Properties predicted by machine learning:

According to ML-DFT-r2SCAN, Y$_2$AgAu$_3$Ga$_4$ (P-4m2) has a bare plasma frequency ω$_{pl}$ of 5.54 eV.